Compound  Symmetry  System  Method  Ionization potential [eV]
Zn3Sc2Se6  C2/m  (001) surface  ML-r2SCAN  5.79
PdW₂O₆ (palladium tungsten oxide)  Pmn2₁  (210) surface  ML-r²SCAN+U+rVV10  6.35
Sr6La2Bi3Sb3  C2  (20-1) surface  ML-r2SCAN  3.39
LiAlTe  Cmcm  (111) surface  ML-r2SCAN  4.05
Li₂TeF₆  P2₁  (10-1) surface  ML-r2SCAN  8.07
Hg₃Mg₅Br₁₆ (mercury magnesium bromide)  P4₂/mnm  (201) surface  ML-r2SCAN  6.98
Zn₂Ti₃Se₈ (zinc titanium selenide)  P2₁3  (210) surface  ML-r²SCAN+rVV10  5.83
Be3ZnGa4As4Se4  P2221  (110) surface  ML-r²SCAN+rVV10  5.55
Li3Mg4VSe8  P-4  (110) surface  ML-r2SCAN  5.82
CaCd₃S₄ (calcium cadmium sulfide)  Pmn2₁  (010) surface  ML-r2SCAN  6.24
YScSe₃ (yttrium scandium selenide)  Imm2  (101) surface  ML-r2SCAN  5.82
Cs-Al-Sn compound Cs₃Al₃Sn₂  R-3m  (0001) surface  ML-r2SCAN  2.02
SrHfS₃ (strontium hafnium sulfide)  Pnma  (100) surface  ML-r²SCAN+rVV10  6.39
pseudobrookite TiSc₂O₅  -  (110) surface  ML-r²SCAN+rVV10  6.54
HfF₄ (hafnium fluoride)  I4₁/amd  (100) surface  ML-r2SCAN  10.27
Gd2Ge2O7  P21212  (012) surface  ML-r2SCAN  6.42
B₂Se₂S  Cc  (010) surface  ML-r²SCAN+rVV10  5.66
Ca₄SnAs₄ (calcium tin arsenide)  P2₁  (10-2) surface  ML-r²SCAN+rVV10  3.70
K₂Se₂O₇  Pnma  (102) surface  ML-r2SCAN  7.25
AgZn₂AlTe₄ (silver zinc aluminum telluride)  I-42m  (102) surface  ML-r2SCAN  5.42
CuTiTeF₈  P1  (10-1) surface  ML-r²SCAN+U+rVV10  7.84
Ca₆FeN₅ (calcium iron nitride)  P6₃/mcm  (10-12) surface  ML-r2SCAN  2.09
Cu2PbO4  C2/c  (110) surface  ML-r²SCAN+U  5.90
Be₂GeCeN₄  P-4m2  (114) surface  ML-r2SCAN  4.70
Sr₂CaUO₆ (strontium calcium uranium oxide)  Pc  (10-1) surface  ML-r²SCAN+rVV10  5.07
Rb₂MgF₄ (rubidium magnesium fluoride)  P3  (10-11) surface  ML-r2SCAN  6.50
K₅GaS₄ (potassium gallium sulfide)  Pbca  (210) surface  ML-r²SCAN+rVV10  3.29
ordered aeschynite-type WFeYO₆  -  (110) surface  ML-r²SCAN+U  6.40
BeLiAsS₄  I-4  (100) surface  ML-r²SCAN+rVV10  6.41
BiNbO₄ (bismuth niobium oxide)  C222₁  (132) surface  ML-r2SCAN  7.00
K₂U₂O₇ (potassium uranium oxide)  P2₁2₁2  (100) surface  ML-r²SCAN+U+rVV10  4.69
NiC₄O₄  Pa-3  (201) surface  ML-r²SCAN+rVV10  7.67